Read every value below as a machine-learned estimate of what the stated method would give, not as a calculation or measurement. Some random noise has been added.

For the interfacial segregation energy for the Ru_i defect in the interfacial region of Sn (white tin)/Ge(111) (remark: an idealized interface), the surrogate r²SCAN value is -1.84 eV.
The entry for an Au–O defect pair (Au_Si–O_i) in zinc-blende SiGe (atomically ordered alloy) records the surrogate HSE pairing energy (> 0 is attractive) for neutral pair from neutral constituents as 0.2 eV.
When interstitial Li at an interface site in the TiC (rock salt)/Ge(111) stack (remark: an idealized interface) is treated with surrogate r²SCAN, the segregation energy (best interface site versus semiconductor bulk, negative values favour pile-up) is -0.23 eV.
Checked the surrogate HSE binding energy Eb (neutral pair from neutral constituents, positive if bound) for a nearest-neighbor C_Al–Clᵢ pair in alpha-Al₂O₃ and got about 6.9 eV.
Entry for the Mg_Ge–Cr_Si center in zinc-blende SiGe (an ordered alloy): surrogate HSE binding energy (positive if they attract) (between neutral defects) = 1.7 eV.
With surrogate HSE, the binding energy (cost of moving the two defects far apart, all species neutral) for monolayer MoS$_2$ containing a vacancy left by a missing Mo atom and one vanadium atom adsorbed on the sheet as nearest neighbours is about 7.1 eV.
For a nearest-neighbor V<sub>O</sub>–Zr<sub>i</sub> pair in rutile GeO<sub>2</sub> (P4<sub>2</sub>/mnm, No. 136), the surrogate HSE binding energy of the complex (energy released on pairing) for neutral defects is 1.42 eV.
Turning to an interstitial H atom in the interfacial region of ZrGe (FeB type)/Ge(111) (remark: an idealized interface), the surrogate r²SCAN bulk-to-interface segregation energy amounts to about -0.7 eV.
The relaxed separation work that surrogate r²SCAN assigns to Pd(001) bonded to delafossite-structured PtCoO$_2$(01$\bar{1}$2) with C at a coverage of 0.44 ML in between (remark: not checked against measurements) is 1.1 J m⁻².
